ML-DFT-r2SCAN gives Sr8IrIn2 (C2/m) a plasmonic FOM (−Re ε/Im ε) at 633 nm of 0.2. ML-DFT-r2SCAN gives As7Al3 (Im-3m) a density of states at the Fermi energy of 0.35 per eV per atom. ML-DFT-HSE06 predicts that KAgPoBr6 (P312) has a predicted fundamental gap including spin–orbit effects of 2.2 eV. ML-revTPSS predicts that CaNi3Li2 (P6/mmm) has a net magnetization of 0.00 μB per atom.